# Surrogate-model predictions for real and hypothetical materials

When As4S10 in #2 is calculated with ML-r2SCAN+rVV10 shifted to the HSE06 gap, the birefringence in the long-wavelength limit is 0.4. We ran ML-r2SCAN shifted to the HSE06 gap on Rb2SiH2F4 in #12 and found that its refractive index at a wavelength of 589 nm is 1.5.